Estimates, from a fitted model

compound | ML-estimated volume per atom [Å³]
LiCu1.7Fe0.3BP2H2O10: 9.96
Au3KSe2: 26.7
Pt3VO6: 11.75
Sn4Pr2O11: 13.19
K0.97Cs0.03Br: 36.5
CeO1.96Te0.04: 13.43
Eu2Sc2Mg: 32.3
BiH2B6S4Cl4Li2: 18.32
ZnLiAsO4: 12.62
Na3GaB2.8Sc1.2O9: 11.24
trigonal NaKSiH6O6 (space group P31c): 10.19
CeS6N9: 18.71
IrAg13O6: 15.29
RbVCl2.4Br0.6: 26.4
Sc7Mg3LaSe12S3: 24.0
orthorhombic MgPd1.84Na0.16 (space group Pnma): 16.07
ErNa3Ge3H2O10: 12.95
Cu2Au4Se0.05S2.95: 19.07
monoclinic TlSbP2S6 (space group P2_1): 24.4
Zn2Be3Na2F12: 11.59
Cs2SbH4SCl5O3: 21.5
MgS3N3O2: 17.85
Cu3LiO2: 11.55
Ni2NdB2Ge: 12.95
NaH4PNO3F: 9.74
MnHo3Rb9CN8: 23.2
Ni2V2CdO8: 11.61
Hf12In2C3Se7N2: 17.57
Al0.3Cr0.7CuO2: 10.66
Sb4Te9H4O: 26.4
ZnSe2C2O6F6: 13.55
Mg2Cu3K2Cl12: 23.8